Estimates from a network trained on simulations for known or invented materials (not calculations).

Compound; Theory; Remark; Unrelaxed work of separation [J/m²]
Ca3Tl/a-ZrO2 gate stack; ML-DFT (r2SCAN); a learned potential made the glass; 3.2
largely disordered Cd/a-ZrO2 gate stack, with 7 interfacial O atoms per nm²; ML-DFT (r2SCAN); a learned potential made the glass; 3.4
crystalline WZrN2/a-ZrO2 gate stack; ML-DFT (r2SCAN); a learned potential made the glass; 1.7
crystalline W3Ti/a-HfO2 gate stack; ML-DFT (r2SCAN); a learned potential made the glass; 3.4
Pd3Ni on amorphous ZrO2 with 4.5 O/nm² between them; ML-DFT (r2SCAN); a learned potential made the glass; 2.3
Mg3Be on amorphous HfO2; ML-DFT (r2SCAN); a learned potential made the glass; 2.0
Zn3V/a-HfO2 gate stack; ML-DFT (r2SCAN); a learned potential made the glass; 1.1
Al3Sb on amorphous HfO2 with 7 O/nm² between them; ML-DFT (r2SCAN); a learned potential made the glass; 3.5